Machine-learning estimates, not calculations

At the ML-predicted HSE level, a nearest-neighbor Li_Ga–Nb_Ga pair in β-gallium oxide in C2/m shows a pairing energy (isolated defects minus complex) for Li_Ga′ + Nb_Ga•• ⇌ (Li_Ga-Nb_Ga)• of 1.38 eV.

According to estimated HSE, a nearest-neighbor Ga_i–Li_i pair in wurtzite gallium nitride in P6_3mc has a pairing energy (isolated defects minus complex) for Ga_i••• + Li_i• ⇌ (Ga_i-Li_i)•••• of -1.02 eV.

According to ML-predicted HSE, a nearest-neighbor Ta_Si–K_i pair in 4H-silicon carbide has a pairing energy (isolated defects minus complex) for Ta_Si× + K_i• ⇌ (Ta_Si-K_i)• of 0.44 eV.

At the surrogate HSE level, a nearest-neighbor C_Hf–Sn_Hf pair in monoclinic hafnium oxide shows a pairing energy (isolated defects minus complex) for C_Hf′′ + Sn_Hf′′ ⇌ (C_Hf-Sn_Hf)′′′′ of 0.49 eV.

According to estimated HSE, a nearest-neighbor Mn_Al–Y_Al pair in 2H-aluminum nitride has a pairing energy (isolated defects minus complex) for Mn_Al′ + Y_Al× ⇌ (Mn_Al-Y_Al)′ of 0.06 eV.

According to ML-predicted HSE, a nearest-neighbor Si_La–Ti_La pair in hexagonal lanthanum oxide has a pairing energy (isolated defects minus complex) for Si_La′ + Ti_La′ ⇌ (Si_La-Ti_La)′′ of 0.38 eV.

According to ML-HSE, a vacancy of Sn next to interstitial Cu in rutile SnO2 in P42/mnm has a pairing energy (isolated defects minus complex) for V_Sn′′ + Cu_i• ⇌ (V_Sn-Cu_i)′ of 4.69 eV.

According to surrogate HSE, a nearest-neighbor Hf_Al–Y_Al pair in corundum (alumina) has a pairing energy (isolated defects minus complex) for Fermi level at the conduction band minimum of 0.9 eV.

According to ML-HSE, a nearest-neighbor Hf_Mg–Zn_Mg pair in B1 magnesium oxide has a pairing energy (isolated defects minus complex) for Hf_Mg× + Zn_Mg′ ⇌ (Hf_Mg-Zn_Mg)′ of 0.62 eV.

At the estimated HSE level, a nearest-neighbor Ca_Zn–C_i pair in wurtzite zinc oxide in P6_3mc shows a pairing energy (isolated defects minus complex) for Ca_Zn× + C_i× ⇌ (Ca_Zn-C_i)× of 0.23 eV.

At the surrogate HSE level, a nearest-neighbor Al_Si–Li_i pair in α-quartz silica shows a pairing energy (isolated defects minus complex) for Al_Si′ + Li_i′ ⇌ (Al_Si-Li_i)′′ of -0.27 eV.

According to ML-HSE, a nearest-neighbor Mg_Al–O_As pair in zinc-blende aluminum arsenide has a pairing energy (isolated defects minus complex) for Fermi level at the valence band maximum of 1.39 eV.

According to surrogate HSE, a nearest-neighbor Sn_B–H_i pair in cubic boron nitride in F-43m has a pairing energy (isolated defects minus complex) for Fermi level at the conduction band minimum of 1.12 eV.

At the ML-estimated HSE level, a nearest-neighbor Be_Zn–C_Se pair in zinc-blende ZnSe in F-43m shows a pairing energy (isolated defects minus complex) for Be_Zn× + C_Se′ ⇌ (Be_Zn-C_Se)′ of 0.04 eV.

According to estimated HSE, N on Si's site next to Ti on Si's site in diamond cubic Si in Fd-3m has a pairing energy (isolated defects minus complex) for neutral defects of 0.94 eV.

At the estimated HSE level, Ca on In's site next to Sn on In's site in CuAu-I ordered InGaAs2 in P-4m2 (an ordered alloy) shows a pairing energy (isolated defects minus complex) for neutral defects of 0.88 eV.

According to surrogate HSE, a nearest-neighbor B_W–Cu_i pair in 2H-tungsten diselenide has a pairing energy (isolated defects minus complex) for B_W′ + Cu_i• ⇌ (B_W-Cu_i)× of 0.81 eV.

At the ML-HSE level, a nearest-neighbor Sn_Ge–F_i pair in diamond-cubic germanium in Fd-3m shows a pairing energy (isolated defects minus complex) for Sn_Ge× + F_i• ⇌ (Sn_Ge-F_i)• of -0.02 eV.

According to ML-predicted HSE, a nearest-neighbor As_Ga–Te_P pair in 3C-gallium phosphide has a pairing energy (isolated defects minus complex) for As_Ga• + Te_P• ⇌ (As_Ga-Te_P)•• of -0.34 eV.

According to ML-HSE, a nearest-neighbor Y_Ga–H_i pair in gallium antimonide-I has a pairing energy (isolated defects minus complex) for Fermi level at the valence band maximum of 0.27 eV.

According to ML-HSE, a nearest-neighbor Si_Ge–Ni_i pair in argutite (germanium dioxide) has a pairing energy (isolated defects minus complex) for Si_Ge× + Ni_i× ⇌ (Si_Ge-Ni_i)× of 0.17 eV.

At the estimated HSE level, a nearest-neighbor Ga_Zr–Te_O pair in monoclinic zirconia in P2_1/c shows a pairing energy (isolated defects minus complex) for Ga_Zr• + Te_O•••••• ⇌ (Ga_Zr-Te_O)••••••• of 2.48 eV.

At the ML-HSE level, a nearest-neighbor C_Zr–Cu_i pair in monoclinic ordered Hf0.5Zr0.5O2 in Pc (atomically ordered alloy) shows a pairing energy (isolated defects minus complex) for neutral defects of 2.28 eV.

At the ML-HSE level, a nearest-neighbor Li_Sr–N_O pair in tetragonal strontium titanate in I4/mcm shows a pairing energy (isolated defects minus complex) for neutral defects of 1.47 eV.

At the surrogate HSE level, a nearest-neighbor Ti_Si–Li_i pair in β-silicon nitride in P6_3/m shows a pairing energy (isolated defects minus complex) for neutral defects of 2.55 eV.

According to ML-HSE, a nearest-neighbor O_Te–Cd_i pair in cubic cadmium telluride has a pairing energy (isolated defects minus complex) for Fermi level in the middle of the gap of 0.3 eV.

At the ML-predicted HSE level, a nearest-neighbor Cl_i–N_i pair in zircon-type ZrSiO4 shows a pairing energy (isolated defects minus complex) for Cl_i• + N_i× ⇌ (Cl_i-N_i)• of 1.13 eV.

According to ML-predicted HSE, a nearest-neighbor Mo_Ce–Mo_Ce pair in cubic ceria has a pairing energy (isolated defects minus complex) for neutral defects of 0.38 eV.

At the estimated HSE level, a nearest-neighbor Cd_In–Si_In pair in bixbyite indium oxide in Ia-3 shows a pairing energy (isolated defects minus complex) for Cd_In′ + Si_In• ⇌ (Cd_In-Si_In)× of 0.61 eV.

According to ML-estimated HSE, a nearest-neighbor C_O–Ti_La pair in rhombohedral lanthanum aluminate has a pairing energy (isolated defects minus complex) for Fermi level at the conduction band minimum of 0.22 eV.